# A fitted model's guesses for known or invented materials

TlTe2 (Cmcm) by ML-r2SCAN+rVV10 → unscreened plasma energy of free electrons 4.62 eV
Ba2Pd4VSb3 (P-4m2) by ML-r2SCAN+rVV10 → reflectance (550 nm) 41.0 %
Ca3Ba2Pd4 (C2/m) by ML-r²SCAN → highest plasma frequency 2.84 eV
GaAl2BO6 (Pna21) by ML-r2SCAN and HSE06 → total infrared intensity 8275 km/mol
Rb2CeBi3Se6O2 (P1) by ML-r²SCAN → r2SCAN gap without the coupling 0.54 eV
Y14Al2ZnAgGe2 (Pm) by ML-r²SCAN → interband ε2 (2 eV) 17.1
SiAg12Sn3F28 (P-1) by ML-r²SCAN → hole density of states mass 16.0 m_e
ScGa2In (Fm-3m) by ML-r²SCAN → interband ε2 (1.25 eV) 45.1